Estimated by a model fitted to DFT

Compound & Theory & Remark & Work of separation (WoS) [J/m2] \\
\hline
monoclinic Ir$_{4}$Si$_{5}$(001)/trigonal ZrTe$_{2}$(0001) interface & estimated r2SCAN+rVV10 & - & 0.88 \\
hexagonal ScB$_{2}$(10$\bar{1}$1)/cubic Al(111) interface & estimated r2SCAN+rVV10 & - & 2.47 \\
I41/amd WB(001) on R-3 Mo3Te4(10-11) & estimated r2SCAN+rVV10 & - & 1.33 \\
I4/mcm CuAl2(101) on I4/mmm Ba2PbO4(110) & estimated r2SCAN+rVV10 & this method failed a lab check: work of separation & 2.39 \\